CsKBr2 (Cmcm) by ML-r2SCAN and r2SCAN+rVV10 → highest polar LO phonon frequency 156 cm⁻¹
C12H24Cl2SrN6O7 (C2) by ML-r2SCAN+rVV10 and r2SCAN → highest polar LO phonon frequency 3651 cm⁻¹
MgIn2S2O2 (C2) by ML-r2SCAN and r2SCAN+rVV10 → highest polar LO phonon frequency 647 cm⁻¹
Ca4B6O12S (I-43m) by ML-DFT (r2SCAN) → highest polar LO phonon frequency 1227 cm⁻¹